- monoclinic RbAlP2Se4S3 (space group C2, monoclinic): ML-r2SCAN+rVV10 hole effective mass 1.86 m0
- Y3Mg3ReS12 (space group Cmce): ML-r2SCAN hole effective mass 2.61 m0